* orthorhombic La2MnInSe5 (Cmc21): ML-r2SCAN degree of spin polarization of the current 23 %
* VTc2Ni (I4/mmm): ML-r2SCAN degree of spin polarization of the current -6 %
* rhombohedral Ba2IrZn (R3m): ML-r2SCAN+rVV10 degree of spin polarization of the current 0 %
* Ti12Mn3As (P4/mmm): ML-r2SCAN degree of spin polarization of the current 3 %
* rhombohedral CuSr2O4 (R-3m): ML-r2SCAN+U degree of spin polarization of the current 76 %
* Sc3SnMo4C3 (I41/amd): ML-r2SCAN degree of spin polarization of the current 0 %
* triclinic MnNi2Pt9 (P-1): ML-r2SCAN degree of spin polarization of the current 25 %
* tetragonal MnPt2Al3 (P4/mmm): ML-r2SCAN degree of spin polarization of the current 23 %